ZrCu$_{3}$K$_{2}$F$_{12}$ (R$\bar{3}$m, No. 166) was studied in ML-r2SCAN and HSE06, where its static dielectric constant κ equals 9.5. Cr$_{4}$O$_{9}$ (C2/m, No. 12) was studied in ML-r2SCAN+U and PBEsol+U, where its static dielectric constant κ equals 11.4. Within ML-r2SCAN+U+rVV10 and HSE06, Na6V3Fe10OF43 (C2/m) is found to have a static dielectric constant κ of 7.3. Within ML-r2SCAN and HSE06, Ta$_{2}$MgCa$_{3}$Na$_{6}$O$_{12}$ (I$\bar{4}$2m, No. 121) is found to have a static dielectric constant κ of 13.5. FrCuCoS2 (I-4m2) was studied in ML-r2SCAN and r2SCAN+rVV10, where its static dielectric constant κ equals 10.2. Within ML-DFT-r2SCAN, LiScSe2 (R-3m) is found to have a static dielectric constant κ of 20.7. GaAlSc$_{2}$As$_{2}$P$_{2}$ (R3m, No. 160) was studied in ML-DFT-r2SCAN, where its static dielectric constant κ equals 17.6. Rh$_{2}$AlF$_{9}$ (P$\bar{3}$, No. 147) was studied in ML-DFT-r2SCAN, where its static dielectric constant κ equals 5.26. WSrNF$_{5}$ (P2$_{1}$, No. 4) was studied in ML-DFT-HSE06, where its static dielectric constant κ equals 7.5. Rb$_{3}$Sb$_{2}$F$_{9}$ (Pnma, No. 62) was studied in ML-r2SCAN+rVV10, where its static dielectric constant κ equals 7.7. AuSrSF (Cmme, No. 67) was studied in ML-DFT-r2SCAN, where its static dielectric constant κ equals 11.1. K2CuAsSe4 (Fddd) was studied in ML-r2SCAN and r2SCAN+rVV10, where its static dielectric constant κ equals 9.1. Within ML-DFT-r2SCAN, In$_{3}$K$_{5}$F$_{14}$ (P4/mnc, No. 128) is found to have a static dielectric constant κ of 7.5. Within ML-DFT-r2SCAN, PbZrO3 (Pbam) is found to have a static dielectric constant κ of 115. Within ML-DFT-r2SCAN, Al$_{2}$SrC$_{2}$ (Pnma, No. 62) is found to have a static dielectric constant κ of 19.7. Within ML-DFT-r2SCAN, LiCu2VS4 (P-42m) is found to have a static dielectric constant κ of 6.09.